Approximate values from a learned model (not simulated directly)

ErPdTl in C2, monoclinic, (100) slab by ML-r2SCAN meta-GGA => surface energy 1.05 J/m²
TeO2 in Pmc21, (100) surface, from the bulk band edges by ML-HSE06 hybrid DFT => ionization energy 6.62 eV
ordered Sr<sub>0.5</sub>Ca<sub>0.5</sub>Te<sub>0.5</sub>S<sub>0.5</sub> in R3m, rhombohedral, at 300 K by ML-r2SCAN+rVV10 => isotopically pure lattice thermal conductivity 4.9 W/(m K)
Nb<sub>2</sub>Cr<sub>3</sub>Si<sub>4</sub> in P2<sub>1</sub>/c, monoclinic, (20-1) slab by ML-r2SCAN meta-GGA => work function 4.36 eV
Ir7PtRh14Au2 in I-4m2 by ML-r2SCAN meta-GGA => plasma frequency 5.09 eV
MoO<sub>3</sub> in P4/nmm, tetragonal by ML-HSE06 hybrid DFT => electronic permittivity 5.85
P(010) (Cmce) deposited on InSiTe<sub>3</sub>(0001) (P-31m) by ML-r2SCAN+rVV10 with HSE06 band edges => valence offset (film less substrate) 0.74 eV
Zn<sub>2</sub>SrAl<sub>2</sub>GeO<sub>8</sub> in P2<sub>1</sub>/c, monoclinic, (10-1) slab by ML-r2SCAN+U => ionization energy 6.51 eV
IrZn<sub>8</sub>Ga<sub>2</sub> in C2/m, monoclinic, (100) slab by ML-RPBE => adsorption energy of OH by RPBE -0.14 eV
FeUPd<sub>2</sub>C<sub>8</sub> in Pmc2<sub>1</sub>, orthorhombic, (121) slab by ML-r2SCAN meta-GGA => surface energy 1.21 J/m²
amorphous Si95Pt5 oxide by ML-r2SCAN meta-GGA (remark: a learned potential made the glass) => estimated gap with tail states 4.62 eV
ordered Hf<sub>0.5</sub>Zr<sub>0.5</sub>O<sub>2</sub> in P-4m2, tetragonal, Cr interstitial (Cr<sub>i</sub>) by an ML model of the study of a defect (r2SCAN, against HSE06's band edges, with one trapped carrier's self-interaction removed) (remark: further charges may be stable) => defect's formation energy in mid-gap, under the growth that favours it 1.15 eV
amorphous germanium-selenium-sulfur (34 at.% Ge, 13 at.% Se and 53 at.% S) by ML-HSE06 hybrid DFT (remark: a learned potential made the glass) => estimated gap without tail states 2.77 eV
V<sub>6</sub>SnB<sub>6</sub>Te<sub>8</sub>Mo<sub>9</sub> in P-3, trigonal by ML-r2SCAN+rVV10 => estimated band gap 0.00 eV
HfZr7Ga8Rh8 in Ima2 by ML-r2SCAN meta-GGA => formation energy -0.87 eV per atom
P42/mnm TiO2(100) on Fm-3m NaH(100) by ML-r2SCAN+rVV10 (remark: this method failed a lab check) => work of separation 0.35 J/m²
SbOP in P2<sub>1</sub>/c, monoclinic, antisite P on the O sublattice (P<sub>O</sub>) by ML-HSE06 hybrid DFT (remark: further charges may be stable) => transition level above valence band (0/-1) 0.68 eV
Li<sub>2</sub>CuAs in P6<sub>3</sub>/mmc, hexagonal, (21-30) slab by ML-r2SCAN meta-GGA => surface energy 0.67 J/m²
ZnSnO<sub>3</sub> in R-3, rhombohedral, Al atom occupying a Zn lattice site (Al<sub>Zn</sub>), in the growth that favours it most by ML-r2SCAN with HSE06 band edges (remark: further charges may be stable) => formation energy with Fermi level in mid gap -0.95 eV
RbI in Fm-3m, at 300 K by ML-r2SCAN+rVV10 => isotopically pure lattice thermal conductivity 1.65 W/(m K)
amorphous Se59Sr41 oxide by an ML model of a learned potential => density 3.99 g/cm³
Ti<sub>2</sub>RhSn in P4/mmm, tetragonal by ML-r2SCAN meta-GGA => shear modulus 58 GPa
Al0.75Ga0.25P0.25Sb0.75/In0.25Al0.75As0.6875Sb0.3125 on InP(001) by ML-HSE06+SOC (remark: this method failed a lab check) => hole barrier from the first layer into the second 0.28 eV
In0.5Ga0.5As/In0.8125Al0.1875As on In0.6875Ga0.3125As(001) by ML-HSE06+SOC (remark: this method failed a lab check) => electron barrier from the first layer into the second 0.10 eV
ordered Cd<sub>0.75</sub>Zn<sub>0.25</sub>Se in P-43m, cubic, In atom occupying a Cd lattice site (In<sub>Cd</sub>) by ML-r2SCAN+rVV10 with HSE06 band edges (remark: further charges may be stable) => transition level above valence band (+1/0) 1.69 eV
amorphous Si-Ca-Hf-O (cation ratio Si:Ca:Hf = 60:23:17) by ML-r2SCAN+rVV10 (remark: a learned potential made the glass) => density 3.64 g/cm³
Ba<sub>6</sub>Ga<sub>2</sub>N<sub>6</sub>HI in Pm, monoclinic, Cu atom occupying a Ga lattice site (Cu<sub>Ga</sub>) by ML-HSE06 hybrid DFT (remark: further charges may be stable) => transition level above valence band (0/-1) 1.01 eV
CaO<sub>2</sub>H<sub>2</sub>(0001) (P-3m1) deposited on Nb<sub>2</sub>O<sub>5</sub>(100) (C2/c) by ML-r2SCAN+rVV10 with HSE06 band edges => valence offset (film less substrate) 0.83 eV
amorphous gallium-arsenic-sulfur (11 at.% Ga, 54 at.% As and 35 at.% S) by ML-HSE06 hybrid DFT (remark: a learned potential made the glass) => estimated gap without tail states 1.93 eV
TlMnGaO<sub>5</sub> in Pbam, orthorhombic, (010) slab, from the bulk band edges by ML-r2SCAN+U => ionization energy 7.07 eV
Ca<sub>3</sub>ScTa<sub>3</sub>O<sub>12</sub> in P4<sub>1</sub>22, tetragonal by ML-r2SCAN meta-GGA => bulk modulus 158 GPa
Ti<sub>2</sub>MoS<sub>3</sub> in Immm, orthorhombic, (130) slab by ML-r2SCAN+rVV10 => surface energy 0.78 J/m²